Machine-learning estimates, not calculations

Aem2 Ta3S2(010) on P-43m Cu3TaS4(110) by ML-r2SCAN+rVV10 (remark: this method failed a lab check: work of separation) → W_sep 0.7 J/m²
Pm-3m ZrRu(110) on P63/mmc Os(0001) by ML-r2SCAN+rVV10 → W_sep 4.91 J/m²
film of fcc Co(111) on BaBr₂(101) by ML-r2SCAN+rVV10 (remark: this method failed a lab check: work of separation) → W_sep 0.63 J/m²
film of LiPd(10-10) on RuO₂(101) by ML-r2SCAN+rVV10 → W_sep 2.31 J/m²
film of PdCoO₂(0001) on YOF(0001) by ML-r2SCAN+rVV10 (remark: this method failed a lab check: work of separation) → W_sep 0.91 J/m²
film of ZrGe₂(010) on rhombohedral LaAlO₃(01-12) by ML-r2SCAN+rVV10 (remark: this method failed a lab check: work of separation) → W_sep 1.64 J/m²
P6/mmm LaZn5(11-21) on Cmmm Nb5B6(010) by ML-r2SCAN+rVV10 → W_sep 3.33 J/m²
film of LaOBr(001) on AgGaS₂(101) by ML-r2SCAN+rVV10 → W_sep 0.23 J/m²
film of Sb₂S₃(101) on NaInS₂(10-14) by ML-r2SCAN+rVV10 → W_sep 0.31 J/m²
Cr(110) coating on Nb₂O₅(110) by ML-r2SCAN+rVV10 (remark: this method failed a lab check: a work of adhesion's change between two substrates) → W_sep 1.86 J/m²
film of Ca(111) on ScVO₄(100) by ML-r2SCAN+rVV10 (remark: this method failed a lab check: work of separation) → W_sep 2.06 J/m²
film of Co₂B(101) on SrF₂(110) by ML-r2SCAN+rVV10 (remark: this method failed a lab check: work of separation) → W_sep 0.79 J/m²
film of bcc W(110) on Xe(100) by ML-r2SCAN+rVV10 (remark: this method failed a lab check: work of separation) → W_sep 0.22 J/m²
F-43m NiMnSb(111) on C2/m Nb6C5(110) by ML-r2SCAN+rVV10 → W_sep 3.8 J/m²
TiAl(101) coating on TiSi(210) by ML-r2SCAN+rVV10 (remark: this method has passed no lab check, and failed one on pairs that react) → W_sep 3.04 J/m²
film of ZrNi₃(10-10) on PrOI(001) by ML-r2SCAN+rVV10 (remark: this method failed a lab check: work of separation) → W_sep 0.58 J/m²
film of NbAs(001) on ZnSnF₆(11-20) by ML-r2SCAN+rVV10 (remark: this method failed a lab check: work of separation) → W_sep 1.94 J/m²
film of RbLaO₂(10-14) on CaMg₂As₂(0001) by ML-r2SCAN+rVV10 → W_sep 0.86 J/m²
film of VB(010) on Ti₃AlN(111) by ML-r2SCAN+rVV10 → W_sep 4.75 J/m²
film of hexagonal NbN(10-10) on FeSe₂(010) by ML-r2SCAN+rVV10 (remark: this method failed a lab check: work of separation) → W_sep 0.48 J/m²
film of NbAu₂(11-20) on SrPd₂(110) by ML-r2SCAN+rVV10 → W_sep 2.94 J/m²
film of Ru₅Si₃(010) on PbS(100) by ML-r2SCAN+rVV10 (remark: this method failed a lab check: work of separation) → W_sep 1.75 J/m²
film of ZrSe₃(001) on Sr₂GeSe₄(100) by ML-r2SCAN+rVV10 → W_sep 0.32 J/m²
Ni(001) on Mo2B(101) (CuAl2 structure) by ML-r2SCAN+rVV10 (remark: this method has passed no lab check, and failed one on pairs that react) → W_sep 4.72 J/m²